compound	symmetry	case	theory	remark	result
amorphous Ni58Co28Nb8P6	-	-	ML-r2SCAN meta-GGA	a learned potential made the glass; the modulus is about 15% above a fully relaxed glass's	Young's modulus E 138 GPa
Fe2Sb3Mo2P3S15O6	#85	-	ML-r²SCAN+rVV10	-	bulk modulus B 26.2 GPa
AuW on amorphous Al2O3	-	-	ML-r2SCAN meta-GGA	a learned potential made the glass	work of separation with slabs frozen at the interface geometry 0.81 J/m^2
Zn2CdMgTe4	#121	lithium replacing zinc	ML-r²SCAN+rVV10 with HSE06 band edges	further charges may be stable	(1-/0) charge transition level above the VBM 0.09 eV